Estimated by a model fitted to DFT

{"formula": "scandium arsenide (100) (Fm-3m)/titanium monoxide (20-1) (C2/m) interface", "xc": "ML-estimated r²SCAN+rVV10", "work of separation [J m-2]": 1.5}